| formula | symmetry | case | theory | remark | result |
|---|---|---|---|---|---|
| IrSn2 on AlGaAs2(001) | - | - | ML-r²SCAN with HSE06 band edges | this method failed a lab check | Schottky barrier to the conduction band 1.02 eV |
| ErZn12 on top of F-terminated diamond (110) | - | - | ML-r²SCAN with HSE06 band edges | this method failed a lab check; 4f levels left out | Schottky barrier to the conduction band 0.61 eV |
| a-Hf0.8Al0.2O1.63N0.18/4H-SiC heterojunction | - | - | ML-r²SCAN with hybrid band edges | a learned potential made the glass; this method failed a lab check | electron barrier from 4H-SiC into Hf0.8Al0.2O1.63N0.18 0.73 eV |
| orthorhombic barium mercury selenide (BaHgSe2) | Pca21, #29 | - | ML-r²SCAN and r²SCAN+rVV10 | - | high-frequency dielectric constant 6.34 |
| Ba4Ho2Cu4Sn5Rh5 | P4/mmm | - | ML-r2SCAN | 4f levels left out | estimated bandgap 0.00 eV |
| tetragonal CsYSiS4 (001) | P-4m2, #115 | - | ML-r²SCAN+rVV10 | - | surface energy σ 0.27 J/m^2 |
| monolayer BiOI on MoSi2(110) | - | - | ML-r²SCAN+rVV10 | - | unrelaxed W_sep 0.59 J/m^2 |
| film of largely disordered Au3Al on a-Al2O3 | - | - | ML-r2SCAN | a learned potential made the glass | rigid work of separation 1.48 J/m^2 |
| trigonal Sc2ON2H2 | P-3m1, #164 | - | ML-GW (G0W0 from r²SCAN) | - | estimated bandgap 4.54 eV |
| amorphous Ti15.6W13.3O71.1 | - | - | ML-r²SCAN+rVV10 | a learned potential made the glass | density 4.91 g/cc |
| tetragonal W-Ni-Zn compound WNi6Zn (211) | P4/mmm, #123 | - | ML-r2SCAN | - | work function Φ 4.85 eV |
| MgIr2 on top of SiGe (001) | - | - | ML-r²SCAN with HSE06 band edges | this method failed a lab check | Schottky barrier to the conduction band 0.70 eV |
| trigonal SnSb2Se3 (01-16) | P3m1, #156 | - | ML-r²SCAN+rVV10 | - | surface energy σ 0.37 J/m^2 |
| cubic magnesium silicide (MgSi) | Pm-3m, #221 | (210)-oriented surface | ML-r2SCAN | - | surface energy σ 0.39 J/m^2 |
| tetragonal Al2ZnSi25Ni15Pd3 | P4/mmm, #123 | - | ML-HSE06 | - | estimated bandgap 0.00 eV |
| I41md NbAs(103) on P4/nmm AgLaOS(001), fit 2 | - | - | ML-r²SCAN+rVV10 with HSE06 band edges | this method failed a lab check | Schottky barrier to the conduction band 1.84 eV |
| a-Ga0.8Lu0.2O1.5/GaN heterojunction | - | - | ML-r²SCAN with hybrid band edges | a learned potential made the glass; this method failed a lab check | electron barrier from GaN into Ga0.8Lu0.2O1.5 0.57 eV |
| amorphous SiO2/HfO2 stack with an oxide layer whose cations are 75% lanthanum and 25% gallium | - | - | ML-r2SCAN | a learned potential made the glass; this method failed a lab check; the HfO2 is largely crystalline | threshold voltage shift ΔV_th -0.517 V |
| TaSeGe | Pnma | - | ML-r²SCAN+rVV10 | - | estimated bandgap 0.00 eV |
| F-43m ZnS(110) on I-42d CuAlSe2(110), fit 2 | - | - | ML-r²SCAN+rVV10 with HSE06 band edges | - | hole barrier from ZnS into CuAlSe2 -1.08 eV |
| wurtz-stannite Cu2MgSiSe4 | - | neutral vacant magnesium site (Va_Mg), Mg-rich growth conditions | ML-r2SCAN | - | E_f 2.86 eV |
| orthorhombic gallium aluminum antimonide (GaAl4Sb5) | Imm2, #44 | Al–Ga exchange defect, charge: 0 | ML-r²SCAN+rVV10 | - | E_f (close antisite pair) 0.00 eV |
| triclinic AcWO4F | P1, #1 | - | an ML model of an optimally tuned hybrid with spin-orbit coupling | - | estimated bandgap 7.08 eV |
| amorphous Si28.9Zr4.3La2.9O49.8N14 | - | - | ML-r²SCAN+rVV10 | a learned potential made the glass | Young modulus 98 GPa |
| cubic U-Ni-Sn compound UNi4Sn (111) | F-43m, #216 | - | ML-LDA | - | work function Φ 4.82 eV |
| hexagonal MgSb2Se2S2 | P63mc, #186 | - | ML-r²SCAN+rVV10 | - | ε(0) 67 |
| amorphous Te19As16S65 | - | - | ML-r²SCAN with HSE06's shift | a learned potential made the glass; this method failed a lab check | estimated optical band gap E_g from the Tauc plot 1.42 eV |
| SiC (110) (F-43m)/tetragonal TeO2 (100) stack | - | - | ML-r²SCAN+rVV10 with HSE06 band edges | - | hole barrier from SiC into TeO2 0.94 eV |
| tetragonal calcium magnesium vanadium oxide (CaMg6VO8) | P4/mmm, #123 | neutral vacant calcium site (Va_Ca), Ca-rich growth conditions | ML-r²SCAN+rVV10 | - | E_f 2.08 eV |
| amorphous tantalum-germanium-selenium (20 at.% Ta, 48 at.% Ge and 32 at.% Se) | - | - | ML-r²SCAN with HSE06's shift | a learned potential made the glass; this method failed a lab check | estimated optical band gap E_g from the Tauc plot 1.21 eV |
| tetragonal rubidium zirconium nitride (RbZr2N3) | I4/mmm, #139 | - | ML-PBEsol | - | shear modulus 62 GPa |
| GaAs1−xSbx (x = 0.625)/Zn0.875Mg0.125S0.375Te0.625 interface grown on ZnTe(001) | - | - | ML-HSE06 + spin-orbit coupling | this method failed a lab check | electron barrier from GaAs0.375Sb0.625 into Zn0.875Mg0.125S0.375Te0.625 0.53 eV |